# Estimates from a network trained on simulations for possibly hypothetical materials

1. SnCe3Cs3S8 (R-3m): ML-r²SCAN+rVV10 plasma frequency 0.7 eV
2. LiH2PO3 (Pna21), (110) surface: ML-r2SCAN ionization potential 7.3 eV
3. PtRhMoW (Pmmm): ML-r2SCAN shear modulus 174 GPa
4. Sn2In2Ag3 (C2/m), (010) face: ML-PBEsol surface energy 0.6 J/m²
5. K2Ce3Si4I3O12 (P4/nmm): ML-r²SCAN+rVV10 mean electron effective mass 32 electron masses
6. CrRuCu2O6 (P21/c), (100) face: ML-r2SCAN surface energy 1.3 J/m²
7. Ti2MnSi3 (P63/mmc): ML-r2SCAN shear modulus 116 GPa
8. Ge (I41/amd), isolated Ta impurity: ML-r2SCAN heat of solution from its element 1.4 eV
9. monolayer ZrS3 on Ni(100): ML-r²SCAN+rVV10 with HSE06 band edges (remark: this method failed a lab check) electron barrier 0.2 eV
10. Cs3AsS4 (Pnma), (011) face, from the bulk band edges: ML-r²SCAN+rVV10 ionization potential 4.6 eV
11. MnGeTe3 (R-3): ML-r2SCAN resistivity at 300 K 98 μΩ cm
12. Rb6ZnS4 (P63mc): ML-r²SCAN+rVV10 mean electron effective mass 0.4 electron masses